Surrogate-model predictions

the YGe3(010) (Cmcm)/Ru5Si3(010) (Pbam) interface was studied in ML-predicted r²SCAN+rVV10, where its work of separation equals 3.7 J/m^2.
Within ML-predicted r²SCAN+rVV10, P21/c Pt5Se4(001) on Im-3m Mo(110) is found to have a work of separation of 2.9 J/m^2.
Within ML-predicted r²SCAN+rVV10, P42/mnm CrO2(101) on Pmmn Cu3Al(100) is found to have a work of separation of 2.5 J/m^2.
Within ML-predicted r²SCAN+rVV10, the Ta2B(101) (I4/mcm)/Co2MnSi(110) (Fm-3m) interface is found to have a work of separation of 4.4 J/m^2.